Learned estimates of DFT results (not simulated directly).

crystal, space group, theory, static permittivity
K4Ca(CN2)3, "Im-3m, #229", ML-DFT (r2SCAN), 9.2
LaZrNbO6, "P-31c, #163", ML-DFT (r2SCAN), 31.0
YCuOS, "Pmmn, #59", ML-r²SCAN+U and HSE06, 16.9
La2InGaO6, P21/c, ML-DFT (r2SCAN), 23.7
Co3(P2O7)2, P-1, ML-r²SCAN+U and HSE06, 8.1
TaVSe2S2F4, "P-1, #2", ML-r²SCAN and r²SCAN+rVV10, 8.7
Mg2GeSe4, "Pnma, #62", ML-DFT (r2SCAN), 10.5
H4C5SBrN2O3, "P-1, #2", ML-DFT (r2SCAN), 4.72
Li4Y3Mn4GaO12, "Fddd, #70", ML-r²SCAN+U and HSE06, 19.7
Ra6Y3PuU2O18, "C2/c, #15", ML-r²SCAN+U and HSE06, 23.2
Cs4Na5GaTeS9, "P2/c, #13", ML-DFT (r2SCAN), 8.7
SrPbSe2, I41/amd, ML-r²SCAN and r²SCAN+rVV10, 56.9